Surrogate-model predictions

Formula & Method & Remark & Work of separation [J/m^2] \\
\hline
P63/mmc Ti2GaC(0001) on P63/mmc Ti(0001) & surrogate r2SCAN+rVV10 & - & 4.4 \\
Fddd Ag2SO4(011) with a Pm-3m YZn(110) overlayer & surrogate r2SCAN+rVV10 & this method failed a lab check: work of separation & 2.6 \\
R-3m Sr2NI(0001) on C2/m Gd3BiO3(20-1) & surrogate r2SCAN+rVV10 & - & 1 \\
R-3m PtTe(0001) on P-3m1 MgI2(01-11) & surrogate r2SCAN+rVV10 & this method failed a lab check: work of separation & 0.3 \\
Fm-3m HgF2(111) with a P-3m1 Ag2BaS2(0001) overlayer & surrogate r2SCAN+rVV10 & - & 0.6 \\
P4/nmm AgLaOS(001) with a F-43m InP(100) overlayer & surrogate r2SCAN+rVV10 & - & 1.9 \\
Fm-3m RbI(100) with a Fddd TiSi2(111) overlayer & surrogate r2SCAN+rVV10 & this method failed a lab check: work of separation & 0.3 \\
V(110)/AlN(11−20) interface & surrogate r2SCAN+rVV10 & this method failed its lab check & 3 \\
I4/mmm Bi2O2Te(112) with a P212121 BaSiO3(001) overlayer & surrogate r2SCAN+rVV10 & - & 0.7 \\
R-3m Ba3As2O8(0001) on R-3 CaPtF6(01-12) & surrogate r2SCAN+rVV10 & - & 0.4 \\
Pm-3n V3Sn(100) with a Pm-3m AuZn(100) overlayer & surrogate r2SCAN+rVV10 & - & 3 \\
R-3m Y2C(0001) on Pm-3m TmMg(110) & surrogate r2SCAN+rVV10 & - & 1.9 \\
Fd-3m LaMg2(100) with a Fd-3m LaRh2(100) overlayer & surrogate r2SCAN+rVV10 & - & 3 \\
P6/mmm YCu5(11-21) with a P6/mmm YbSi2(11-20) overlayer & surrogate r2SCAN+rVV10 & - & 2.5 \\
P63/mmc Ti(0001) with an I4/mcm Hf2Si(211) overlayer & surrogate r2SCAN+rVV10 & - & 4.2 \\
Fm-3m PbSe(110) with a P-3m1 Ag2F(01-11) overlayer & surrogate r2SCAN+rVV10 & this method failed a lab check: work of separation & 1 \\
R-3 Ba2BiSbO6(10-11) with a Cmc21 WP2(010) overlayer & surrogate r2SCAN+rVV10 & this method failed a lab check: work of separation & 0.5 \\
P-6m2 LiPd(10-10) with a Pnma Ru2Si(001) overlayer & surrogate r2SCAN+rVV10 & - & 3.7 \\
F-43m GaSb(110) with a Cmcm FeAl6(100) overlayer & surrogate r2SCAN+rVV10 & this method failed a lab check: work of separation & 1.4 \\
Os(0001) on SnO2(100) (rutile structure) & surrogate r2SCAN+rVV10 & this method failed a lab check: a work of adhesion's change between two substrates & 1.9 \\
Pnma HfSi(110) with an I41/amd Sn(100) overlayer & surrogate r2SCAN+rVV10 & - & 1.7 \\
Pnma SrHfO3(010) with a P-4m2 AlInP2(001) [zincblende (100)] overlayer & surrogate r2SCAN+rVV10 & - & 1.3 \\
C2/c BiVO4(010) with a P-3m1 Rb2PtC2(10-10) overlayer & surrogate r2SCAN+rVV10 & - & 0.7 \\
I4/mcm Mo5Si3(100) with a P63/mmc Os(10-11) overlayer & surrogate r2SCAN+rVV10 & - & 5.4 \\